Predictions of a model fitted to DFT for real and hypothetical materials:

Task: estimate the ML-r²SCAN+rVV10 result for amorphous Fe74Si20Hf6 oxide (remark: a learned potential made the glass).
Answer: formation energy -2.43 eV/atom